Estimates, from a fitted model

Columns: ML-estimated band gap energy [eV]; ML-estimated static permittivity; ML-estimated shear modulus [gigapascals]; ML-estimated formation enthalpy [eV/atom]
P$_2$Cl$_6$OS: 4.11 4.37 4.3 -0.88
Tb$_4$Ge$_2$S$_3$O$_7$: 3.18 14.7 55 -2.85
Hf0.04GaCuS1.96 (I-42d): 2.46 9.2 35 -0.75
Ag2BeGeTe4 (I-4): 1.00 12.0 18 -0.17
Be0.75Mg0.25S: 4.45 7.3 47 -1.31
TlBiZr$_2$Se$_{2.4}$S$_{3.6}$ (No. 4): 1.00 44.8 21 -1.14
Cd$_{0.01}$Ba$_{0.99}$Se: 3.54 11.2 23 -2.31
GaSb$_{0.32}$As$_{0.68}$: 0.89 14.3 42 -0.34